compound  symmetry  theory  distance to the next conduction band [eV]
orthorhombic AcY2Rb3Se6  Immm  ML-r2SCAN+rVV10  0.1
triclinic HfRb2Te3  P-1  ML-r2SCAN+rVV10  0.2
triclinic Ca3P4O13  P1  ML-r2SCAN meta-GGA  0.9
monoclinic KHGe2O4  P21/c  ML-r2SCAN+rVV10  0.7
orthorhombic RhCN2F  Cmcm  ML-r2SCAN meta-GGA  0.2
orthorhombic NbAgRb2S4  P21212  ML-r2SCAN+rVV10  0.0
C12H19Cl3O3Si2  P-1  ML-r2SCAN+rVV10  0.1
tetragonal V2CaO4  I41/a  ML-r2SCAN meta-GGA  0.0
rhombohedral Mo2BaTl2O8  R-3m  ML-r2SCAN meta-GGA  0.0
triclinic As6H10Cl2N2  P-1  ML-r2SCAN+rVV10  0.2
trigonal Ag2NaCsPo2  P-3m1  ML-r2SCAN+rVV10  1.0
orthorhombic K8Sb2S  Immm  ML-r2SCAN+rVV10  1.1
tetragonal TlPdKS4  I4/mcm  ML-r2SCAN+rVV10  0.3
hexagonal NaH5C5NF  P63/m  ML-r2SCAN+rVV10  0.0
monoclinic Sc2O2BrCl  P21  ML-r2SCAN+rVV10  0.1
orthorhombic AgAlTe2 (silver aluminum telluride)  Ibam  ML-r2SCAN+rVV10  0.8